Estimates from a network trained on simulations for real and hypothetical materials (not simulated directly)

Calculations on TiMn6V6CrSnGe (#115) with ML-r²SCAN yield a plasma frequency of 2.88 eV.
With ML-r²SCAN, we obtain for Ca8Pd2Ga (#8) a predicted band gap of 0.00 eV.
With ML-r²SCAN+rVV10, we obtain for amorphous Hf0.5Al0.5O1.27N0.32 (remark: a learned potential made the glass) a ρ of 6.99 g/cc.
With ML-RPBE, we obtain for the (1 1 0) facet of Sc2Co2Al (#65) a CH3 adsorption energy (RPBE) of 0.22 eV.